Machine-learning estimates, not calculations

InGaZnO₄ in No. 10, Re_Ga–V_Zn center, an ordered alloy by ML-DFT-HSE06 => binding energy (neutral pair from neutral constituents, energy released on pairing) 4.67 eV
zinc-blende InP, K_In–Hᵢ center by ML-estimated DFT-HSE06 (remark: shallow levels aren't counted) => charge-state transition level (0/-) referenced to the VBM 0.3 eV
monoclinic HfO₂ in No. 14, Mo_Hf–S_O center by estimated DFT-HSE06 => binding energy (Mo_Hf•• + S_O× -> (Mo_Hf–S_O)••, energy released on pairing) 0.44 eV
bixbyite In2O3 in Ia-3, Fe on In's site next to Sn on In's site by ML-estimated DFT-HSE06 => binding energy (Fe_In× + Sn_In• -> (Fe_In–Sn_In)•, energy released on pairing) 0.01 eV